* Ba4CuMn2O9 (space group P1): ML-r2SCAN+U shifted to the HSE06 gap ν$_{d}$ 21.3
* La2BSe2 (space group R-3m): ML-r2SCAN+rVV10 (remark: probably metallic, and in good metals electrons carry most of the heat) minimum lattice contribution to the thermal conductivity 0.497 W/m·K
* Na$_{2}$YPuO$_{6}$ (space group R-3c): ML-r2SCAN+U separation between the lowest conduction band and the next one of the same spin 0.01 eV
* V$_{2}$FeAu$_{8}$ (space group C2/m): ML-r²SCAN lowest plasma frequency ω$_{p}$ 2.34 eV
* TaPt$_{6}$In (space group P4/mmm): ML-r²SCAN imaginary dielectric function ε$_{2}$ (interband only) at 1.5 eV 37.1
* Y6P3OS2 (space group C2/m): ML-r2SCAN+rVV10 imaginary dielectric function ε$_{2}$ (interband only) at 1.5 eV 2.33
* La$_{14}$Mn$_{7}$Fe$_{8}$Ir$_{42}$Pt (space group P2/m): ML-r²SCAN cohesive energy (E$_{coh}$) 6.42 eV per atom
* Sr(N$_{3}$)F (space group P2$_{1}$/m): ML-HSE06 estimated direct band gap with SOC 5.63 eV
* (111) KAg$_{2}$At$_{2}$Au surface (space group Pmm2): ML-r²SCAN filled surface-state level above E$_{v}$ 0.176 eV
* LaCrTeO6 (space group P-31c): ML-r2SCAN+U shifted to the HSE06 gap optical anisotropy Δn in the long-wavelength limit 0.062
* Ba$_{4}$AlRuO$_{8}$ (space group Cmmm): ML-r²SCAN ZPE 53.7 meV atom⁻¹
* Na$_{3}$SiO$_{4}$ (space group Pnma): ML-r2SCAN shifted to the HSE06 gap refractive index n (λ → ∞) 1.529
* CaMgAl$_{4}$ (space group P-3m1): ML-r²SCAN imaginary dielectric function ε$_{2}$ (interband only) at 0.75 eV 72
* SrRuZn3 (space group P4/nmm): ML-r²SCAN imaginary dielectric function ε$_{2}$ (interband only) at 0.75 eV 17.3
* Sc$_{12}$Zn$_{6}$Ga$_{3}$Si$_{2}$Ge (space group P-62m): ML-r²SCAN C$_{13}$ 46 GPa
* Ta3SiB (space group Cmcm): ML-r²SCAN lowest plasma frequency ω$_{p}$ 2.86 eV
* AgBi$_{3}$O$_{6}$ (space group P2$_{1}$/c): ML-r²SCAN Poisson's ratio ν 0.322
* (001) Mg$_{2}$Nb$_{2}$O$_{7}$ surface (space group C2/c): ML-r²SCAN filled surface-state level above E$_{v}$ 0.342 eV
* Ir$_{3}$B$_{2}$ (space group R-3c): ML-r²SCAN d(log moment)/d(log volume) 3.93
* CaAu3Al4 (space group P4/mmm): ML-r²SCAN C$_{66}$ 36.2 GPa
* CaLaPt2Al2 (space group I4mm): ML-r2SCAN+rVV10 imaginary dielectric function ε$_{2}$ (interband only) at 1 eV 33.5
* (010) MgVF$_{5}$ surface (space group P-1): ML-r²SCAN average surface stress (f$_{xx}$ + f$_{yy}$)/2 (positive in tension) 0.34 N/m
* Sr$_{6}$Zr$_{2}$V$_{2}$SiGe$_{2}$ (space group P4/mmm): ML-r²SCAN ρ·λ 57.1 ×10⁻¹⁶ Ω m²
* CoTi$_{2}$Se$_{4}$ (space group Cm): ML-r²SCAN light transmittance τ$_{v}$ of a 10 nm layer 38.3 %